Machine-learning estimates, not calculations

Within surrogate r2SCAN+rVV10, Mg(10-11) deposited on GdScO3(001) (remark: this method failed a lab check: work of separation) is found to have a work of separation of 1.13 J/m².

Within surrogate r2SCAN+rVV10, CrB(111) deposited on In(101) is found to have a work of separation of 1.98 J/m².

Within surrogate r2SCAN+rVV10, La(001) on Si-ended Mo5Si3(110) (W5Si3 structure) (remark: this method has passed no lab check, and failed one on pairs that react) is found to have a work of separation of 2.72 J/m².

Within surrogate r2SCAN+rVV10, R-3m CaGa2As2(10-14) on Pbcm TlF(100) is found to have a work of separation of 0.35 J/m².

Within surrogate r2SCAN+rVV10, AlTi4N3(0001) deposited on PrMg2(111) is found to have a work of separation of 2.75 J/m².

Pnma Cr3C2(101) on Fm-3m La(111) was studied in surrogate r2SCAN+rVV10, where its work of separation equals 3.3 J/m².

Nb3Al2C(100) deposited on TiB2(10-12) was studied in surrogate r2SCAN+rVV10, where its work of separation equals 4.05 J/m².

NbIr(100) deposited on CaTi2O4(001) was studied in surrogate r2SCAN+rVV10, where its work of separation equals 2.52 J/m².

Cmcm ZrSi2(010) on Cmcm AgCuS(010) was studied in surrogate r2SCAN+rVV10 (remark: this method failed a lab check: work of separation), where its work of separation equals 2.34 J/m².

TaS3(10-2) deposited on Ta4N5(001) was studied in surrogate r2SCAN+rVV10, where its work of separation equals 0.94 J/m².

I41md NbAs(103) on P6/mmm Li3N(10-10) was studied in surrogate r2SCAN+rVV10 (remark: this method failed a lab check: work of separation), where its work of separation equals 1.74 J/m².

a film of W(110) on SrVO3(110) was studied in surrogate r2SCAN+rVV10 (remark: this method has passed no lab check, and failed one on pairs that react), where its work of separation equals 2.29 J/m².

a film of Al3Sc(111) on PbWO4(001) was studied in surrogate r2SCAN+rVV10 (remark: this method failed a lab check: a work of adhesion's change between two substrates), where its work of separation equals 1.09 J/m².

Fm-3m NbN(100) on P4/mbm Mo3B2(100) was studied in surrogate r2SCAN+rVV10, where its work of separation equals 4.56 J/m².

Fd-3m YPt2(111) on C2/m NbTe2(20-1) was studied in surrogate r2SCAN+rVV10, where its work of separation equals 1.84 J/m².

BaAg5(10-10) deposited on NaHF2(11-20) was studied in surrogate r2SCAN+rVV10 (remark: this method failed a lab check: work of separation), where its work of separation equals 0.51 J/m².

Within surrogate r2SCAN+rVV10, W2C(010) deposited on Ta(110) is found to have a work of separation of 5.73 J/m².

Within surrogate r2SCAN+rVV10, Y2BiO2(103) deposited on BiCuS2(001) (remark: this method failed a lab check: work of separation) is found to have a work of separation of 0.89 J/m².

Cu6Sn5(110) deposited on AlAs(100) was studied in surrogate r2SCAN+rVV10 (remark: this method failed a lab check: work of separation), where its work of separation equals 1.56 J/m².

Within surrogate r2SCAN+rVV10, Cu(111) deposited on CaAg(001) is found to have a work of separation of 2.27 J/m².

Y2C(0001) deposited on SnF3(100) was studied in surrogate r2SCAN+rVV10 (remark: this method failed a lab check: work of separation), where its work of separation equals 4.34 J/m².

Within surrogate r2SCAN+rVV10, Ti3AlC(111) deposited on hexagonal NbN(10-10) is found to have a work of separation of 4.01 J/m².

Within surrogate r2SCAN+rVV10, MoSi2(101) deposited on ScNi2(111) is found to have a work of separation of 4.3 J/m².

Fm-3m BaS(100) on I4/mmm Sr2TiO4(001) was studied in surrogate r2SCAN+rVV10, where its work of separation equals 0.47 J/m².

Within surrogate r2SCAN+rVV10, Ru2B3(10-12) deposited on LaTe(100) is found to have a work of separation of 2.45 J/m².

Ag2SO4(011) deposited on NaBr(110) was studied in surrogate r2SCAN+rVV10, where its work of separation equals 0.94 J/m².

Within surrogate r2SCAN+rVV10, Pm-3m ThRh3(111) on P-3m1 SrMg2Bi2(0001) (remark: this method failed a lab check: work of separation) is found to have a work of separation of 1.94 J/m².

Sr(10-10) deposited on La2BiO2(101) was studied in surrogate r2SCAN+rVV10, where its work of separation equals 1.73 J/m².

Fe3O4(100) deposited on AgCoO2(10-10) was studied in surrogate r2SCAN+rVV10 (remark: this method failed a lab check: work of separation), where its work of separation equals 1.69 J/m².

PtGe2(101) deposited on CoSi(110) was studied in surrogate r2SCAN+rVV10, where its work of separation equals 2.31 J/m².

Ta2B(001) deposited on VNi3(101) was studied in surrogate r2SCAN+rVV10, where its work of separation equals 5.25 J/m².

Within surrogate r2SCAN+rVV10, a film of Pb(001) on Mo-terminated Mo2B(001) (remark: this method has passed no lab check, and failed one on pairs that react) is found to have a work of separation of 2.15 J/m².